ML-r²SCAN gives Ca₄Hf₃As₂O₁₅ in I-4m2, No. 119 (absolute temperature 300 K) a κ_lat of 2.7 W m-1 K-1.